# Values estimated by a neural network (not calculations)

| compound | functional | remark | interfacial work of separation [J/m2] |
|---|---|---|---|
| Ta(110)/B-terminated TiB2(0001) | ML-r2SCAN+rVV10 | this method failed a lab check | 6.57 |
| Na(110)/Si-terminated La2SiO5(010) | ML-r2SCAN+rVV10 | this method failed a lab check | 0.55 |
| AgMg(110)/N-terminated Ti3AlN(001) | ML-r2SCAN+rVV10 | this method failed a lab check | 1.91 |
| Al(111)/CaTiO3(100) | ML-r2SCAN+rVV10 | this method failed a lab check | 1.17 |
| Sn(100)/CoSi2(111) | ML-r2SCAN+rVV10 | this method failed a lab check | 1.72 |
| Al(111)/MoB2(01−12) | ML-r2SCAN+rVV10 | this method failed a lab check | 3.09 |
| Ni(111)/TiC(001) | ML-r2SCAN+rVV10 | this method failed a lab check | 3.44 |
| Li(110)/ε-TaN-structured TaN(10−11) | ML-r2SCAN+rVV10 | this method failed a lab check | 2.32 |
| Cd(0001) on NbB(010) (CrB structure) | ML-r2SCAN+rVV10 | this method failed a lab check | 2.73 |
| Mg(0001) on Pt2Si(101) (ThH2 structure) | ML-r2SCAN+rVV10 | this method failed a lab check | 2.54 |
| Rh(111)/Si-terminated W5Si3(110) | ML-r2SCAN+rVV10 | this method failed a lab check | 4.51 |
| Tl(0001)/VC(110) | ML-r2SCAN+rVV10 | this method failed a lab check | 1.84 |
| Pt(001)/B-terminated TiB2(0001) | ML-r2SCAN+rVV10 | this method failed a lab check | 4.88 |
| NiAl(110)/Mo-terminated Mo3Si(001) | ML-r2SCAN+rVV10 | this method failed a lab check | 3.36 |
| Rh(111)/rock salt-structured TaN(110) | ML-r2SCAN+rVV10 | this method failed a lab check | 4.85 |
| Mo(110)/polar orthorhombic hafnia-structured ZrO2(210) | ML-r2SCAN+rVV10 | this method failed a lab check | 1.69 |
| W(110)/RuB2(110) | ML-r2SCAN+rVV10 | this method failed a lab check | 5.14 |
| Pt(111)/Mo-terminated SrMoO3(001) | ML-r2SCAN+rVV10 | this method failed a lab check | 2.49 |
| Bi(0001) on TiB(210) (FeB structure) | ML-r2SCAN+rVV10 | this method failed a lab check | 1.37 |
| Ca(111)/LaAlO3(11−20) | ML-r2SCAN+rVV10 | this method failed a lab check | 1.29 |
| CuZn(110)/Si2N2O(110) | ML-r2SCAN+rVV10 | this method failed a lab check | 1.58 |
| Cu3Au(111)/graphite-structured C(0001) | ML-r2SCAN+rVV10 | this method failed a lab check | 0.45 |
| Ir(001)/Al-terminated Ti2AlN(0001) | ML-r2SCAN+rVV10 | this method failed a lab check | 5.62 |
| Na(110) on HfC(110) (rock salt structure) | ML-r2SCAN+rVV10 | this method failed a lab check | 1.76 |